Calculated results with some random noise added

Q: What does approximate HSE06 give for the hafnium–vacancy complex (HfGe–VGe) in α-quartz germanium(IV) oxide (space group P3121) (remark: the host may rearrange around Hf_Ge–v_Ge(+1); v_Ge can rearrange into a lower defect)?
A: The binding energy (Hf_Ge^{1+} + V_Ge^{0} → (Hf_Ge–V_Ge)^{1+}, positive = bound) is 2.03 eV.

Task: estimate the approximate HSE06 result for the gallium–silicon complex (GaGe–SiGe) in germanium (Ge).
Answer: binding energy (neutral defects, positive = bound) 0.26 eV

Task: estimate the approximate HSE06 result for F_i diffusion in zinc monoselenide (ZnSe) (q=-1).
Answer: three-dimensional migration energy 1.17 eV

Task: estimate the approximate HSE06 result for the fluorine–vacancy complex (FO–VO) in monoclinic zirconium(IV) oxide (remark: at or just beyond a band edge in HSE06).
Answer: double acceptor level (1-/2-) above E_v 5.13 eV